Formula & Method & Energy per unit interface area [J/m2] \\
\hline
ZnS(110) with an YPt$_{3}$ overlayer & ML-r²SCAN & 0.37 \\
CdZnTe$_{2}$(110) with a NiGa overlayer & ML-r²SCAN & 0.99 \\
Ga$_{2}$AsSb(001) with a ScAg overlayer & ML-r²SCAN & -0.85 \\
AlN(000$\bar{1}$) with an IrTe$_{2}$ overlayer & ML-r²SCAN & 2.05 \\
InGaP$_{2}$(001) with a ScRh overlayer & ML-r²SCAN & 0.16 \\
Si(111) with a Ca$_{5}$Ge$_{3}$ overlayer & ML-r²SCAN & 0.32 \\
RhSi on 6H-SiC(000-1) & ML-r²SCAN & 1.75 \\
InAlAs$_{2}$(110) with a ZrB$_{2}$ overlayer & ML-r²SCAN & 1.73 \\
ZrAl3 on ZnO(10-10) & ML-r²SCAN & -1.96 \\
Si(110) with a TiCu$_{2}$Al overlayer, with segregated C & ML-r²SCAN & 0.97 \\
AlN(000$\bar{1}$) with a PtBi$_{2}$ overlayer & ML-r²SCAN & 2.25 \\
3C-SiC(100) with a Pd$_{2}$As overlayer & ML-r²SCAN & 0.86 \\
CdSe(0001) with a Pd$_{2}$Ge overlayer & ML-r²SCAN & 0.92 \\
6H-SiC(000$\bar{1}$) with a CuAl$_{2}$ overlayer & ML-r²SCAN & 1.61 \\
AlAs(001) with a Tm overlayer & ML-r²SCAN & -2.11 \\
ZnO(0001) with an IrO$_{2}$ overlayer & ML-r²SCAN & 1.17 \\
LaS on β-Ga2O3(100) & ML-r²SCAN & -2.22 \\
Pt3Sn on Ge(001) & ML-r²SCAN & -0.21 \\
ErAu2 on diamond(111) & ML-r²SCAN & 3.44 \\
Ge(110) with an Ir$_{2}$P overlayer & ML-r²SCAN & 0.62 \\
Nb5Si3 on β-Ga2O3(-201) & ML-r²SCAN & 0.17 \\
AlN(10$\bar{1}$0) with a NbRh$_{3}$ overlayer & ML-r²SCAN & 2.49 \\
AlGaN$_{2}$(000$\bar{1}$) with a Gd$_{5}$Si$_{3}$ overlayer & ML-r²SCAN & 0.18 \\
BeTe(001) with a NiZn overlayer & ML-r²SCAN & 0.94 \\
diamond(111) with a SrSi overlayer & ML-r²SCAN & 3.32 \\
TaSi2 on AlSb(110) & ML-r²SCAN & 1.63 \\
CdSe(10$\bar{1}$0) with a MoN overlayer & ML-r²SCAN & -2.17 \\
CdTe(001) with a Ru overlayer & ML-r²SCAN & 1.57 \\
Ta2B on AlGaN2(10-10) & ML-r²SCAN & 1.73 \\
AlGaSb$_{2}$(001) with a ScNi$_{2}$ overlayer & ML-r²SCAN & 0.36 \\
InGaP$_{2}$(110) with a MgPd overlayer & ML-r²SCAN & 0.53 \\
InAlP$_{2}$(110) with a ScGe overlayer & ML-r²SCAN & -0.22 \\